Crystal, Symmetry, Case, Theory, Remark, Result
In0.5625Ga0.4375As/In0.6875Al0.3125As on Zn0.375Cd0.625Se(001), -, -, ML-HSE06 with spin–orbit coupling, this method failed a lab check, electron barrier from the first layer into the second 0.29 eV
Ca₃ZrSi₈Ru₈, #218, -, ML-DFT-r2SCAN, -, plasma frequency 2.42 eV
Ti₆Zr₂HfN₁₂, #63, -, ML-DFT-r2SCAN, -, static dielectric constant 130
Cu₃Au(111) deposited on WO₃(1̄01), -, -, ML-r2SCAN+rVV10, this method failed a lab check, work of separation 0.63 J/m²
C₁₅H₁₁NO₂Os, #2, -, ML-r2SCAN+rVV10, -, electron effective mass 6.8 m_e
CuSbI, #166, -, ML-rev-vdW-DF2, -, formation energy -0.05 eV/atom
NaCeTeS, R3m, (11-20) surface, ML-r2SCAN+rVV10, -, surface energy 0.69 J/m2
CdMg₆O₇, #166, "(101̄4) slab, from the bulk band edges", ML-DFT-r2SCAN, -, ionization potential 4.86 eV